Estimates for ideal, clean interfaces

Formula  Functional  Remark  W_sep [J/m2]
film of C2/m tantalum diantimonide (201̄) on R3̄m LiPb(112̄0)  ML-predicted r2SCAN+rVV10  -  0.95
Pm-3m YAg(111) on I4/mmm WSi2(110)  ML-predicted r2SCAN+rVV10  -  2.62
magnesium(0001)/PtCoO₂(112̄0) (delafossite structure)  ML-predicted r2SCAN+rVV10  this method has passed no lab check, and failed one on pairs that react  2.76
film of I4/mmm barium peroxide (110) on P4/nmm lanthanum oxybromide (001)  ML-predicted r2SCAN+rVV10  -  0.33
film of Pm3̄m ErMg(110) on I4₁/amd dimolybdenum nitride (100)  ML-predicted r2SCAN+rVV10  -  3.02
Pm-3m Ti3AlN(100) on Pm-3m LaPd3(110)  ML-predicted r2SCAN+rVV10  -  3.45
film of Fm3̄m ceria(110) on Pm3̄m strontium manganite (110)  ML-predicted r2SCAN+rVV10  -  1.26
film of P6̄m2 zirconium monotelluride (101̄0) on P4/nmm neodymium oxychloride (001)  ML-predicted r2SCAN+rVV10  this method failed a lab check: work of separation  0.23
Pm-3m SrTl(111) on Pm-3m BaMoO3(111)  ML-predicted r2SCAN+rVV10  -  2.15
film of Pm3̄m NdHg(110) on Pnma dinickel germanide (100)  ML-predicted r2SCAN+rVV10  -  2.58
film of P6₃/mmc Zr₂InN(0001) on P3̄m1 SrMg₂Sb₂(0001)  ML-predicted r2SCAN+rVV10  this method failed a lab check: work of separation  1.68
Pm-3m PrCd(110) on R-3c LaAlO3(10-14)  ML-predicted r2SCAN+rVV10  this method failed a lab check: work of separation  1.74
Pnma NiSi(001) on Pmmn TaNi3(100)  ML-predicted r2SCAN+rVV10  -  4.13
film of C2/m Nb₆C₅(021) on Fd3̄m germanium(110)  ML-predicted r2SCAN+rVV10  this method failed a lab check: work of separation  2.15
F-43m BeSe(100) on P-3m1 La2O3(01-11)  ML-predicted r2SCAN+rVV10  -  1.36
film of Fd3̄m NdMg₂(110) on P4/mmm CuAu(101)  ML-predicted r2SCAN+rVV10  -  2.52